Estimates from a network trained on simulations (not calculations).

compound  space group  system  method  result
Sc8CP3Te4  R-3m  -  ML-DFT-r2SCAN  compression modulus 88 GPa
Li4ZrS4  I-42m  -  ML-DFT-r2SCAN  isotropic average of the lattice thermal conductivity tensor at 300 K without isotopic disorder (phonon Boltzmann equation, r2SCAN meta-GGA) 3.0 W/m-K
CdIn2Ag2GeS7  I-42m  -  ML-r2SCAN+rVV10  isotropic average of the lattice thermal conductivity tensor at 300 K without isotopic disorder (phonon Boltzmann equation, r2SCAN meta-GGA) 0.9 W/m-K
SnV2(PO4)3  C2  neutral Sn vacancy, Sn-rich  ML-r2SCAN+U  formation energy E_f 1.9 eV